{"compound": "Zr4GaC2Sn", "space_group": "P-6m2, #187", "method": "ML-r2SCAN", "G [GPa]": 93}